ML-r2SCAN+rVV10 with HSE06 band edges predicts that Fm-3m KF(100) on C2/m In2Si2O7(010) has a valence band discontinuity ΔE_v (positive if higher in the film) of -1.91 eV.
ML-r2SCAN+rVV10 with HSE06 band edges predicts that Fm-3m CsF(110) on P63/mmc MoS2(0001) has a valence band discontinuity ΔE_v (positive if higher in the film) of -1.41 eV.
ML-r2SCAN+rVV10 with HSE06 band edges gives hexagonal MoSe2(0001)/orthorhombic Sr2Si(100) a valence band discontinuity ΔE_v (positive if higher in the film) of -0.91 eV.
ML-r2SCAN+rVV10 with HSE06 band edges gives R-3m Cs2O(10-14) on F-43m GaSb(110) a valence band discontinuity ΔE_v (positive if higher in the film) of -0.51 eV.
ML-r2SCAN+rVV10 with HSE06 band edges predicts that orthorhombic MgGeN2(010)/orthorhombic GdAlO3(100) (remark: 4f levels left out) has a valence band discontinuity ΔE_v (positive if higher in the film) of 1.78 eV.
ML-r2SCAN+rVV10 with HSE06 band edges gives cubic Li2S(111)/orthorhombic PdP2O6(010), coincidence cell 2 a valence band discontinuity ΔE_v (positive if higher in the film) of 2.03 eV.
ML-r2SCAN+rVV10 with HSE06 band edges predicts that monoclinic Ba2ZnO3(001)/tetragonal CdSnAs2(100) has a valence band discontinuity ΔE_v (positive if higher in the film) of -2.20 eV.
ML-r2SCAN+rVV10 with HSE06 band edges gives F-43m ZnSe(110) on R-3m Bi2Te3(0001), fit 2 a valence band discontinuity ΔE_v (positive if higher in the film) of -0.65 eV.
ML-r2SCAN+rVV10 with HSE06 band edges gives tetragonal SrTiN2(001)/hexagonal BaAgP(10-10) a valence band discontinuity ΔE_v (positive if higher in the film) of -0.75 eV.
ML-r2SCAN+rVV10 with HSE06 band edges gives P-4m2 Si3Ge(210) [diamond structure (310)] on P63/mmc InSe(0001) a valence band discontinuity ΔE_v (positive if higher in the film) of 0.50 eV.
ML-r2SCAN+rVV10 with HSE06 band edges predicts that PbFCl-type NdSF(001)/orthorhombic YF3(010) (remark: 4f levels left out) has a valence band discontinuity ΔE_v (positive if higher in the film) of 4.21 eV.
ML-r2SCAN+rVV10 with HSE06 band edges predicts that Pnma BaCO3(101) on P63mc ZnO(0001)A has a valence band discontinuity ΔE_v (positive if higher in the film) of -0.74 eV.